MnGe<sub>2</sub>Se<sub>4</sub> (Fdd2) was studied in ML-r²SCAN+rVV10, where its elastic tensor component C<sub>13</sub> equals 18 GPa.
MgGe<sub>2</sub> (C2/c) was studied in ML-r²SCAN, where its elastic tensor component C<sub>13</sub> equals 35 GPa.